Learned estimates of DFT results for possibly hypothetical materials.

Na2PtS2 (space group Cmc21) by ML-r2SCAN meta-GGA → total infrared intensity 851 km/mol
monoclinic SnGd₂O₅ (space group #4) by ML-DFT (PBEsol) → total infrared intensity 6476 km/mol
orthorhombic Al₂BiLaO₆ (space group #44) by ML-r2SCAN meta-GGA → total infrared intensity 10621 km/mol
K8EuMg2Po3Bi2 (space group I-42m) by ML-PBEsol+U → total infrared intensity 1417 km/mol
cubic Ga₃InP₄ (space group #216) by ML-r2SCAN meta-GGA → total infrared intensity 2883 km/mol
orthorhombic Li₂NaAsO₄ (space group #31) by ML-r2SCAN meta-GGA → total infrared intensity 3375 km/mol
orthorhombic ZrScCsSe₄ (space group #74) by ML-r2SCAN+rVV10 and r2SCAN → total infrared intensity 3034 km/mol
Fr2Y2Ti3O10 (space group I4/mmm) by ML-r2SCAN meta-GGA → total infrared intensity 22679 km/mol
triclinic Bi₄Sc₂Ra₆Ba₃O₁₈ (space group #2) by ML-r2SCAN meta-GGA → total infrared intensity 27649 km/mol
rhombohedral ZrGa₂SrO₆ (space group #148) by ML-r2SCAN meta-GGA → total infrared intensity 7691 km/mol
monoclinic HgAgRb₇Cs₁₄F₃₄ (space group #15) by ML-r2SCAN and HSE06 → total infrared intensity 6461 km/mol
trigonal Al₄NiZnO₈ (space group #156) by ML-r2SCAN+U and HSE06 → total infrared intensity 10083 km/mol